Machine-learning estimates for known or invented materials:

Calculations on the FeP2 (010)/Si (100) heterointerface with ML-r2SCAN+rVV10 with HSE06 band edges yield a valence-band offset (film minus the substrate) of -0.87 eV. Calculations on Fe2NiO24V8 in P63/m with ML-HSE yield a formation enthalpy of -2.26 eV atom⁻¹. With ML-r2SCAN+rVV10 with HSE06 band edges, we obtain for P42/mnm MgF2(100) on I-42d CuGaTe2(110) a valence-band offset (film minus the substrate) of -6.49 eV. With an ML model of a dielectric-dependent hybrid with spin–orbit coupling, we obtain for the NaTaxNb1−xO3 (x = 0.5)/SrZrxHf1−xO3 (x = 0.25) heterojunction on LaInO3(001) (remark: this method failed a lab check) a valence-band offset (first layer minus the second layer) of 0.65 eV.